Surrogate-model predictions

Calculations on SrCu2O2(100) [I4_1/amd]/MoS2(0001) [R3m] with estimated r2SCAN+rVV10 yield a work per unit area to separate the interface into two free surfaces of 0.72 J/m^2.